| compound | symmetry | case | method | remark | result |
|---|---|---|---|---|---|
| trigonal YF$_3$ (yttrium(III) fluoride) | P-3c1, #165 | yttrium-site scandium (Sc$_{\mathrm{Y}}$) | ML-r²SCAN with HSE06 band edges | further charges may be stable | acceptor ionization energy (-/0) 8.23 eV |
| amorphous H35B22C18N25 at 2.721 g/cm³ | - | - | ML-r²SCAN | a learned potential made the glass | low-frequency dielectric constant 7.18 |